Compound  Space group  System  Method  Remark  Result
InSn3Te  #12  -  ML-HSE06 hybrid DFT  -  estimated energy gap 0.00 eV
amorphous Ni91Zn9 oxide  -  -  ML-r²SCAN+rVV10  a learned potential made the glass  formation energy -1.32 eV atom⁻¹
LaGa3O6  Pbcn  Ga vacancy  ML-r²SCAN with HSE06 band edges  further charges may be stable  transition level ε(0/-1) measured from the VBM 1.72 eV
Fe6Sn2Si (011)  #38  -  ML-r2SCAN meta-GGA  -  work function 4.47 eV
MnMo2C3  #194  -  ML-r2SCAN meta-GGA  -  bulk modulus B 299 GPa
CaCoO  #198  -  ML-r2SCAN meta-GGA  -  estimated energy gap 0.24 eV
Ti3Fe2Ni3 (11-22)  #193  -  ML-r2SCAN meta-GGA  -  work function 4.12 eV
orthorhombic Cu8SiS6  -  -  ML-r²SCAN+rVV10  -  effective mass of electrons 0.29 mₑ
Cu8Al4CrGeO14  #8  Al-site Mg (Mg_Al), at the chemical potential limit most favorable to the defect  ML-r²SCAN with HSE06 band edges  further charges may be stable  formation energy with the Fermi level at midgap -0.36 eV
amorphous Si0.16Se0.19S0.65  -  -  ML-HSE06 hybrid DFT  a learned potential made the glass  estimated band gap excluding tail states 3.08 eV
C24H20ZnN10O6  #2  -  ML-r²SCAN+rVV10  -  effective mass of electrons 10.0 mₑ
C4H4CuSr4O6  #53  -  ML-HSE06 hybrid DFT  -  estimated energy gap 3.25 eV
AuZn2GaTe4  #121  -  ML-r²SCANh  without LO-TO splitting  ω_max(Γ) 202 cm^-1
Tl3Pb2NpS6  #12  -  ML-r²SCAN+rVV10  -  effective mass of electrons 7.4 mₑ
amorphous Al41Ta38Zr21 oxide  -  -  ML-r²SCAN with HSE06's shift  a learned potential made the glass; this method failed a lab check  estimated Tauc-plot optical bandgap 4.92 eV
ZnFe2Co3F12  #166  -  ML-r²SCAN+U  without LO-TO splitting  ω_max(Γ) 526 cm^-1
As (0001) contact to monolayer SnS2  -  -  ML-r²SCAN+rVV10  -  work of separation without relaxation 0.30 J/m²
CdS (110) (F-43m) grown on Ba2HfS4 (001) (I4/mmm)  -  -  ML-r²SCAN+rVV10  this method failed a lab check  work per unit area to separate the interface into two free surfaces 0.56 J/m²
CsZr2N3  P1  neutral N vacancy, N-rich  ML-r2SCAN meta-GGA  -  ΔEf 3.50 eV
Nb2O5 (100) (C2/c) on MgTe2O5 (010) (Pbcn)  -  -  ML-r²SCAN+rVV10 with HSE06 band edges  -  band offset VBM(Nb2O5) − VBM(MgTe2O5) -1.83 eV
AlB2 (10-12) (P6/mmm)/CaO (100) (Fm-3m) Schottky contact  -  -  ML-r²SCAN+rVV10 with HSE06 band edges  this method failed a lab check  n-type SBH 1.74 eV
ZrN (100) (Fm-3m)/Bi2Te2Se (0001) (R-3m) Schottky contact  -  -  ML-r²SCAN+rVV10 with HSE06 band edges  this method failed a lab check  n-type SBH -0.98 eV
Ba3Bi2O6  P-1  -  ML-r2SCAN meta-GGA  -  effective mass of electrons 1.84 mₑ
LiFe2PO6  #1  P–Fe antisite pair, charge: 0  ML-r²SCAN+U  -  formation energy of a pair of neighbouring anti-site defects 1.92 eV